Wherever a method is named below, the value is a machine-learned estimate of what it would give, not a calculation or measurement. Some random noise has been added.

With ML-estimated r²SCAN, the work of separation for Cr (110)/B-type pentoxide-type Ta2O5 (111) with an amount of F equivalent to 0.31 ML between film and substrate (remark: not checked against measurements) is 0.7 J m-2.
In the case of Pb (001)/ζ-Fe2N-type Mo2C (111) with 4.1e14 C atoms per square centimetre between film and substrate (remark: not checked against measurements), the relaxed work of separation (impurity left on the energetically preferred surface) from ML-estimated r²SCAN is about 1.2 J m-2.
Note that the ML-estimated r²SCAN interfacial work of separation for the Pd (111)/TiO2 (101) (rutile type) boundary decorated with 6.0 S atoms per square nanometre (remark: not checked against measurements) is about 0.05 J m-2.
Next is Sr (001) bonded to rock salt-type ZrC (001) with 1.4e15 atoms/cm² of O in between (remark: this method has passed no lab check, and failed one on pairs that react), where ML-estimated r2SCAN+rVV10 puts the relaxed separation energy per unit area at 1.4 J m-2.
